ML-HSE06 with spin–orbit coupling predicts that CdS0.8125Se0.1875/GaAs0.5625Sb0.4375 on InP(001) (remark: this method failed a lab check) has an electron barrier from the first layer into the second of 0.40 eV.
ML-HSE06 with spin–orbit coupling gives InAlP (50% In)/In0.1875Al0.8125As0.5625P0.4375, (001) orientation, at the in-plane lattice constant of GaAs0.5P0.5 (remark: this method failed a lab check) an electron barrier from the first layer into the second of -0.06 eV.
ML-HSE06 with spin–orbit coupling gives In0.0625Al0.5Ga0.4375As0.875P0.125/Hg0.1875Mg0.8125S0.6875Se0.3125, (001) orientation, at the in-plane lattice constant of Al0.9375Ga0.0625As0.375P0.625 (remark: this method failed a lab check) an electron barrier from the first layer into the second of -0.47 eV.
ML-HSE06 with spin–orbit coupling predicts that In0.3125Ga0.6875As0.4375P0.5625/ZnMgSe (62.5% Zn), (110) orientation, at the in-plane lattice constant of GaAs (remark: this method failed a lab check) has an electron barrier from the first layer into the second of 0.17 eV.
ML-HSE06 with spin–orbit coupling gives aluminum phosphide/germanium, (001) orientation, at the in-plane lattice constant of In0.5625Ga0.4375As (remark: this method failed a lab check) an electron barrier from the first layer into the second of 0.04 eV.
ML-HSE06 with spin–orbit coupling predicts that Si0.03125Ge0.96875/In0.4375Al0.5625As0.375P0.625 on InP(001) (remark: this method failed a lab check) has an electron barrier from the first layer into the second of 0.48 eV.
ML-HSE06 with spin–orbit coupling predicts that InGaAs (37.5% In)/InAlAs (56.25% In), (001) orientation, at the in-plane lattice constant of InP (remark: this method failed a lab check) has an electron barrier from the first layer into the second of 0.42 eV.
ML-HSE06 with spin–orbit coupling predicts that aluminum phosphide/AlGaP (50% Al), (110) orientation, at the in-plane lattice constant of GaAs (remark: this method failed a lab check) has an electron barrier from the first layer into the second of 0.23 eV.
ML-HSE06 with spin–orbit coupling gives Zn0.5625Cd0.4375Se/Cd0.0625Mg0.9375S0.6875Se0.3125 on AlAs0.1875Sb0.8125(001) (remark: this method failed a lab check) an electron barrier from the first layer into the second of 0.93 eV.
ML-HSE06 with spin–orbit coupling predicts that Cd0.75Mg0.25Te/Hg0.5Zn0.5Te on CdTe(110) (remark: this method failed a lab check) has an electron barrier from the first layer into the second of -0.76 eV.
ML-HSE06 with spin–orbit coupling predicts that SiGe (15.625% Ge)/GaPSb (31.25% Sb), (110) orientation, at the in-plane lattice constant of GaAs (remark: this method failed a lab check) has an electron barrier from the first layer into the second of 0.62 eV.
ML-HSE06 with spin–orbit coupling predicts that Al0.875Ga0.125Sb/In0.1875Al0.3125Ga0.5As0.125Sb0.875 on GaSb(001) (remark: this method failed a lab check) has an electron barrier from the first layer into the second of -0.34 eV.
ML-HSE06 with spin–orbit coupling predicts that InAlAs (81.25% In)/InAlAs (43.75% In), (001) orientation, at the in-plane lattice constant of GaSb (remark: this method failed a lab check) has an electron barrier from the first layer into the second of 0.46 eV.
ML-HSE06 with spin–orbit coupling predicts that In0.875Al0.125As0.75Sb0.25/GaPSb (81.25% Sb), (001) orientation, at the in-plane lattice constant of GaSb (remark: this method failed a lab check) has an electron barrier from the first layer into the second of 0.50 eV.
ML-HSE06 with spin–orbit coupling predicts that SiGe (25% Ge)/SiGe (87.5% Ge), (110) orientation, at the in-plane lattice constant of Si (remark: this method failed a lab check) has an electron barrier from the first layer into the second of 0.09 eV.
ML-HSE06 with spin–orbit coupling predicts that In0.8125Al0.1875As0.5P0.5/In0.4375Ga0.5625As on MgSe(110) (remark: this method failed a lab check) has an electron barrier from the first layer into the second of -0.32 eV.